Predictions of a model fitted to DFT for known or invented materials (not simulated directly):

Within ML-DFT (r2SCAN), LaGa₃Ge₃ (Cmc2₁) is found to have an estimated band gap of 0.00 eV.

A neutral vacancy on the Se sublattice (V_Se) in Cs₂Ag₂NpSe₄ (C2/m) (Se-rich) was studied in ML-r2SCAN+rVV10, where its defect formation energy equals 2.53 eV.

Within an ML model of a dielectric-dependent hybrid + spin-orbit coupling, an YAl₀.₂₅Lu₀.₇₅O₃/LaGaO₃ heterostructure (substrate: SrTiO₃(001)) (remark: this method failed a lab check) is found to have an electron barrier from the first layer into the second of -1.15 eV.

amorphous Al51Zr25Ti24 oxide was studied in ML-r2SCAN+rVV10 (remark: a learned potential made the glass), where its Young's modulus equals 143 GPa.

Within ML-r2SCAN+rVV10 with HSE06 band edges, 6H SiC(0001)B on I4/mmm Ba2ZrO4(001) is found to have a valence offset (film less substrate) of 2.32 eV.

Within ML-r2SCAN+rVV10, Cu(111) in contact with SnO(001) (remark: this method failed a lab check) is found to have a work of separation of 1.26 J/m².

Within ML-DFT (r2SCAN), a-InSe (atomic ratio In:Se = 15:85) (remark: a learned potential made the glass) is found to have a static dielectric constant of 13.1.

Within ML-r2SCAN+rVV10, Ir(111) in contact with Mo-terminated MoC(0001) (remark: this method failed a lab check) is found to have a work of separation of 5.89 J/m².

ZrO₂ with a crystalline WYN₂ metal gate was studied in ML-DFT (r2SCAN) (remark: a learned potential made the glass), where its unrelaxed work of separation equals 2.63 J/m².

Within ML-DFT (r2SCAN), CuMg₇Tl₈F₄₀ (P1̄) is found to have a shear modulus of 31.8 GPa.

A neutral vacancy on the La sublattice (V_La) in La₃Mn₃In₄Ir₃ (P1) (La-rich) was studied in ML-DFT (r2SCAN), where its defect formation energy equals 3.31 eV.

Within ML-DFT (r2SCAN), the (001) surface plane of ZnTeS₄ (P2₁/c) is found to have an ionization energy of 5.47 eV.

Within ML-r2SCAN with HSE06 band edges, Si on Ga's site in Zn2GaO2N (Cmc21) (remark: further charges may be stable) is found to have a transition level above valence band (+1/0) of 2.60 eV.

amorphous Si93Ca7 oxide was studied in ML-r2SCAN with HSE06's shift (remark: a learned potential made the glass; this method failed a lab check), where its estimated Tauc gap equals 7.36 eV.

The (102) surface plane of SrFeNi₄ (Pmma) was studied in ML-DFT (r2SCAN), where its surface energy equals 1.42 J/m2.

Al₂O₃ with an O₃Hf metal gate was studied in ML-DFT (r2SCAN) (remark: a learned potential made the glass), where its unrelaxed work of separation equals 1.93 J/m².

Within ML-r2SCAN+rVV10, a-SbSeS (atomic ratio Sb:Se:S = 27:46:27) (remark: a learned potential made the glass) is found to have a formation energy of -0.07 eV/atom.

Within ML-hybrid DFT (HSE06), Sr₃Ca₅ (R3̄m) is found to have an estimated band gap of 0.00 eV.

Within ML-r2SCAN+rVV10, La₂NbSi₂ (P4/mbm) is found to have an energy of formation of -0.58 eV/atom.

Pr₉BeGe₆Te₂₄I₅ (C2/c) was studied in ML-DFT (r2SCAN), where its electronic permittivity equals 9.0.

Within ML-r2SCAN with HSE06 band edges, the H interstitial (Hᵢ) in minium (red lead) (in the growth that favours it most) (remark: further charges may be stable) is found to have a formation energy with Fermi level in mid gap of 0.47 eV.

Within ML-r2SCAN+D3, amorphous As19Si69Te12 (remark: a learned potential made the glass) is found to have a formation energy of -0.18 eV/atom.

Within ML-HSE06 with spin-orbit coupling where it matters, averaged at 300 K, over all directions, Be₂SeS (Pmc2₁) is found to have a mean hole mass in HSE06 of 0.62 mₑ.

Within ML-HSE06 on a learned potential's paths, V_O migration in Ra₂SiO₄ (P2₁3) (ion charge: -2, path: the easiest) is found to have a migration barrier of 0.42 eV.

Within ML-r2SCAN+rVV10, Na9Hf3Mn6Te20 (Pm) is found to have a bulk modulus of 27.5 GPa.

Within ML-DFT (r2SCAN), AgRhInGa₄ (Cmcm) is found to have an estimated band gap of 0.00 eV.

amorphous Y14Te86 was studied in ML-DFT (r2SCAN) (remark: a learned potential made the glass), where its static dielectric constant equals 32.6.

Within ML-r2SCAN+rVV10 with HSE06 band edges, the 1L-TiS₃/Pb(100) interface (remark: this method failed a lab check) is found to have an electron barrier of 0.20 eV.

Within ML-DFT (r2SCAN), BaLa₂Zn₄ (I4/mmm) is found to have a bulk modulus of 39.0 GPa.

Rb₃LiMn₂Br₈ (Amm2) was studied in ML-r2SCAN+U+rVV10, where its mean electron mass equals 0.58 m_e.

Mn₃Rh₄Sn (Fmmm) was studied in ML-DFT (r2SCAN), where its shear modulus equals 84 GPa.

Within ML-r2SCAN+rVV10, Pm3̄m Sc₃InN(111) with a P6/mmm SrPd₅(0001) overlayer (remark: this method failed a lab check) is found to have a work of separation of 4.61 J/m².